Crystal; Symmetry; Case; Method; Remark; Result
KCaCdGaS4; Pc, no. 7; -; ML-r2SCAN; -; ion-clamped dielectric constant 4.25
La5S7; C2/m; (001) surface; ML-r2SCAN+rVV10; -; vacuum work function 3.51 eV
Ti4Ni3Rh; R-3m; -; ML-r2SCAN; -; plasma frequency 3.48 eV
zirconia covered by crystalline Mo3PbN4, with 4.5 interfacial O atoms per nm²; -; -; ML-r2SCAN; "a learned potential made the glass; this method failed a lab check"; effective work function of the metal on the dielectric 4.80 eV
film of orthorhombic PtGeSe (100) on cubic indium phosphide (100), coincidence cell 2; -; -; ML-r2SCAN+rVV10 with HSE06 band edges; -; valence band offset of PtGeSe with respect to InP 0.27 eV
Tl6VCu3Mo6O20; Pna2_1, no. 33; -; ML-r2SCAN+U; -; CBM effective mass 3.6 m0
AlGaSb (Al content 93.75%)/In0.125Al0.875As0.125Sb0.875 heterostructure on a (001) GaSb substrate; -; -; ML-HSE06+SOC; this method failed a lab check; conduction band offset of In0.125Al0.875As0.125Sb0.875 with respect to Al0.9375Ga0.0625Sb -0.01 eV
stack of two SrThCl6 monolayers; -; -; ML-r2SCAN+rVV10; this method failed a lab check; ideal work of separation 0.413 J/m²